| compound | space group | method | remark | estimated band gap [eV] |
|---|---|---|---|---|
| Ca(SeH)2 | I-4 | ML-optB86b-vdW | - | 2.9 |
| Sc6Ti3InC2NO3 | P4/mmm | ML-r²SCAN | - | 0.0 |
| Zr3Ti3N8 | Cmmm | ML-r²SCAN | - | 0.0 |
| Tl2Bi2O(NbO4)2 | P21/c | ML-r²SCAN | - | 2.3 |
| Nd3SiN3 | P21/m | ML-r²SCAN | 4f levels left out | 0.0 |
| Ce3Al | P63/mmc | ML-r²SCAN | - | 0.0 |
| CdMg2Be2S5 | R3 | ML-r2SCAN+rVV10 | - | 3.5 |
| LaSc2Pd2 | I4/mmm | ML-r²SCAN | - | 0.0 |